Properties predicted by machine learning for real and hypothetical materials (not simulated directly)

When spiroffite-type Co$_2$Te$_3$O$_8$ is calculated with ML-r²SCAN, the bulk modulus K is 51 GPa.